crystal; space group; method; remark; result
La5Si3 in contact with diamond(110); -; ML-r²SCAN; -; interface energy per unit area 3.58 J m⁻²
amorphous Sc56Al44 oxide; -; ML-r2SCAN+rVV10; a learned potential made the glass; Young's modulus 141 GPa
Ba2In2Se5; C2/c; ML-r2SCAN+rVV10; -; conduction-band effective mass 0.30 m_e
Ti21Fe2Te38 (titanium iron telluride); P-1; ML-r²SCAN; -; predicted band gap E_g 0.00 eV